Machine-learning estimates, not calculations

Q: What does ML-predicted r²SCAN+rVV10 give for Cmce CoGe2(110) on I-42d CdSiAs2(110) (remark: this method failed a lab check: work of separation)?
A: The separation work is 1.58 J/m^2.

Q: What does ML-predicted r²SCAN+rVV10 give for tetragonal ZrSiSe(001) deposited on orthorhombic perovskite NdRhO3(100) (remark: this method failed a lab check: work of separation)?
A: The separation work is 0.82 J/m^2.

Task: estimate the ML-predicted r²SCAN+rVV10 result for monoclinic NbTe2(10-1) deposited on orthorhombic As2SO6(001) (remark: this method failed a lab check: work of separation).
Answer: separation work 0.2 J/m^2

Q: What does ML-predicted r²SCAN+rVV10 give for a Cr(110)/YF3(001) (β-YF3 type) stack (remark: this method failed a lab check: a work of adhesion's change between two substrates)?
A: The ideal work of separation (W_sep) is 0.94 J/m^2.

Q: What does ML-predicted r²SCAN+rVV10 give for a Fe(110)/TaN(10−10) (tungsten carbide structure) stack (remark: this method has passed no lab check, and failed one on pairs that react)?
A: The ideal work of separation (W_sep) is 3.08 J/m^2.

Q: What does ML-predicted r²SCAN+rVV10 give for I4/mmm MoSi2(001) on Pm-3m TaIr3(100)?
A: The separation work is 5.33 J/m^2.

Task: estimate the ML-predicted r²SCAN+rVV10 result for cubic NiAl(111) deposited on tetragonal K2PdCl4(100) (remark: this method failed a lab check: work of separation).
Answer: separation work 0.85 J/m^2

Q: What does ML-predicted r²SCAN+rVV10 give for hexagonal FeSn(20-21) deposited on hexagonal MnTe(10-10) (remark: this method failed a lab check: work of separation)?
A: The separation work is 0.94 J/m^2.

Q: What does ML-predicted r²SCAN+rVV10 give for a Pb(111)/CaO(001) (rock salt type) stack (remark: this method failed a lab check: a work of adhesion's change between two substrates)?
A: The ideal work of separation (W_sep) is 0.48 J/m^2.

Q: What does ML-predicted r²SCAN+rVV10 give for a Ti(0001)/TaSi2(11−21) (C40 type) stack (remark: this method has passed no lab check, and failed one on pairs that react)?
A: The ideal work of separation (W_sep) is 4.58 J/m^2.

Task: estimate the ML-predicted r²SCAN+rVV10 result for tetragonal Bi2O2Se(101) deposited on hexagonal ZnS(10-10) [4H polytype].
Answer: separation work 0.63 J/m^2

Q: What does ML-predicted r²SCAN+rVV10 give for a Ca(001)/Ru-terminated RuSi(111) (caesium chloride type) stack (remark: this method has passed no lab check, and failed one on pairs that react)?
A: The ideal work of separation (W_sep) is 2.76 J/m^2.

Task: estimate the ML-predicted r²SCAN+rVV10 result for Cc Cu2SnS3(010) on Fm-3m KF(100).
Answer: separation work 0.45 J/m^2

Task: estimate the ML-predicted r²SCAN+rVV10 result for Rh(111) on TiSi-ended Ti5Si3(10−11) (Mn5Si3 structure) (remark: this method has passed no lab check, and failed one on pairs that react).
Answer: ideal work of separation (W_sep) 5.11 J/m^2

Q: What does ML-predicted r²SCAN+rVV10 give for Pm-3m TmAu(110) on Fd-3m Ge(110) (remark: this method failed a lab check: work of separation)?
A: The separation work is 2.28 J/m^2.

Task: estimate the ML-predicted r²SCAN+rVV10 result for L12 Ni3Si(110) deposited on monoclinic Al2O3(100) (remark: this method failed a lab check: work of separation).
Answer: separation work 1.05 J/m^2

Q: What does ML-predicted r²SCAN+rVV10 give for tetragonal CuInSe2(101) deposited on yellow TlI(010)?
A: The separation work is 0.35 J/m^2.

Task: estimate the ML-predicted r²SCAN+rVV10 result for trigonal Ti2O(01-11) deposited on cubic Fe(100).
Answer: separation work 4.28 J/m^2

Task: estimate the ML-predicted r²SCAN+rVV10 result for hexagonal YB2(10-11) deposited on hexagonal MoSe2(0001) (remark: this method failed a lab check: work of separation).
Answer: separation work 0.83 J/m^2

Q: What does ML-predicted r²SCAN+rVV10 give for rhombohedral RhF3(0001) deposited on rhombohedral AlF3(0001)?
A: The separation work is 0.75 J/m^2.

Task: estimate the ML-predicted r²SCAN+rVV10 result for cubic Laves phase PrMg2(111) deposited on cubic SnTe(100) (remark: this method failed a lab check: work of separation).
Answer: separation work 1.85 J/m^2

Q: What does ML-predicted r²SCAN+rVV10 give for tetragonal TiAl(001) deposited on tetragonal Pb2ZrTiO6(110) [perovskite (100)] (remark: this method failed a lab check: work of separation)?
A: The separation work is 3.42 J/m^2.

Task: estimate the ML-predicted r²SCAN+rVV10 result for Fm-3m Al(100) on P6/mmm ScB2(11-20).
Answer: separation work 2.96 J/m^2

Q: What does ML-predicted r²SCAN+rVV10 give for cubic LaZn(110) deposited on orthorhombic Ca2Sn(001) (remark: this method failed a lab check: work of separation)?
A: The separation work is 1.18 J/m^2.